# ML estimates (not calculations)

We ran ML-r2SCAN with HSE06 band edges on Si(111) with a RhGe overlayer (remark: this method failed a lab check) and found that its φBn is 0.60 eV.
When CoNbLuO4 (P-6m2, #187) is calculated with ML-r2SCAN, the formation enthalpy is -2.60 eV per atom.
We ran ML-r2SCAN on Co3WB2(10-11) (P6/mmm, #191) and found that its vacuum work function is 4.83 eV.
We ran ML-r2SCAN with HSE06 band edges on NbCr2 on diamond(001) (remark: this method failed a lab check) and found that its φBn is 3.91 eV.
When Ca6ZrNb6O23 (P-31m) is calculated with ML-r2SCAN, the electronic contribution to the dielectric constant is 3.81.
When Sb2S3 (P21/c, #14) (T = 300 K) is calculated with ML-r2SCAN+rVV10, the isotopically pure lattice thermal conductivity is 1.93 W/m-K.
We ran ML-RPBE on Co4Sb4IrRh(021) (Cm, #8) and found that its RPBE-calculated adsorption energy E_ads for CH3 is 0.69 eV.
When amorphous SiO2/HfO2 with an oxide layer of 50% Be and 50% Sn, at 3.6×10¹⁴ cations/cm² is calculated with ML-r2SCAN (remark: a learned potential made the glass; this method failed a lab check; the HfO2 is largely crystalline), the ΔVT is 0.024 V.
When Hg0.4375Mg0.5625S/InAs0.25P0.75 on GaAs(001) is calculated with ML-HSE06 + spin-orbit coupling (remark: this method failed a lab check), the valence band step from the second layer to the first layer is -1.24 eV.
When F in Ir at 700 K is calculated with ML-r2SCAN, the grain boundary segregation free energy is -1.51 eV.
When non-crystalline 77SiO2–23SrO (mol%) is calculated with ML-r2SCAN (remark: a learned potential made the glass), the estimated electronic band gap taking tail states into account is 4.33 eV.
When PbLa3N (Pm-3m, #221) is calculated with ML-r2SCAN+rVV10, the ωp is 4.09 eV.
When In2Ba3Si3O12(110) (Ia-3d, #230) is calculated with ML-r2SCAN, the IP is 4.81 eV.
When In2HgS4 (Imma, #74) is calculated with ML-r2SCAN (remark: without LO-TO splitting), the highest-frequency Γ mode without LO–TO splitting is 343 1/cm.
We ran ML-HSE06 + spin-orbit coupling on the InAs0.5P0.3125Sb0.1875–In0.8125Ga0.1875Sb heterointerface (substrate: In0.5Al0.5Sb(001)) (remark: this method failed a lab check) and found that its valence band step from the second layer to the first layer is -0.37 eV.
When RuCoS4 (P-43m, #215) is calculated with ML-PBEsol, the estimated band-gap energy is 0.00 eV.